# Estimates from a network trained on simulations for real and hypothetical materials (not first-principles results)

amorphous Sb76Al24 oxide / ML-r2SCAN (remark: a learned potential made the glass) / energy of formation per atom -2.1 eV per atom
cubic TiN (Fm-3m) / ML-r²SCAN+rVV10 / incompressibility 304 GPa
triclinic CrPO<sub>4</sub> (P1) / ML-HSE06 / ion-clamped dielectric constant 3.3
Fe3Se4 (P63/m) / ML-PBEsol / resistivity ρ at 300 K 150 μΩ-cm
a-Fe–Si–P (53 at.% Fe, 20 at.% Si and 27 at.% P) / ML-r2SCAN (remark: a learned potential made the glass; the modulus is about 15% above a fully relaxed glass's) / E-modulus 170 GPa
ScB<sub>12</sub>/InAlP<sub>2</sub>(001) metal-semiconductor junction / ML-r2SCAN / interfacial energy 1.3 J m⁻²
rhombohedral ordered Mg<sub>0.5</sub>Cd<sub>0.5</sub>Se (R32) / ML-r2SCAN / Tr(κ<sub>L</sub>)/3 of the isotopically pure material at 300 K (BTE, r2SCAN functional) 1.6 W/(m K)
tetragonal Mg<sub>2</sub>NiSn<sub>4</sub>HgN<sub>8</sub> (I-4) / ML-r²SCAN and r²SCAN+rVV10 / ε(0) 14
triclinic Na<sub>6</sub>AlO<sub>3</sub> (P-1) / ML-PBEsol / formation energy from the elements -1.4 eV per atom
L12 TmIn<sub>3</sub>(110) deposited on cubic SnF<sub>3</sub>(100) / ML-r²SCAN+rVV10 with HSE06 band edges (remark: this method failed a lab check; 4f levels left out) / φ<sub>Bn</sub> 0.6 eV
Al<sub>2</sub>O<sub>3</sub> covered by crystalline W<sub>3</sub>Ta / ML-r2SCAN (remark: a learned potential made the glass; this method failed a lab check) / effective work function 4.2 eV
a-Zr-La-O-N (cation ratio Zr:La = 63:37, N/(N+O) = 0.3) / ML-r2SCAN (remark: a learned potential made the glass) / zero-frequency dielectric constant 27
β-In0.25Ga1.75O3/β-Al1.25In0.5Ga0.25O3 on β-Al0.5In0.25Ga1.25O3(010) / an ML model of a dielectric-dependent hybrid with spin–orbit coupling (remark: this method failed a lab check) / conduction band discontinuity ΔE<sub>c</sub> (positive if higher in β-Al<sub>1.25</sub>In<sub>0.5</sub>Ga<sub>0.25</sub>O<sub>3</sub>) 0.6 eV
LiBiO2(OH)2 (C2/m) / ML-HSE06 / ion-clamped dielectric constant 3.6
cubic ZnSe(110) on an orthorhombic GeS(001) substrate / ML-r²SCAN+rVV10 (remark: this method failed a lab check) / ideal work of separation 0.3 J m⁻²
Fe2N (P42/mnm), (111) surface / ML-PBEsol / work function φ 5.0 eV